Neural-network predictions for possibly hypothetical materials.

1. amorphous Al24In6.2W6.2O63.7: ML-r²SCAN (remark: a learned potential made the glass) static dielectric constant ε0 10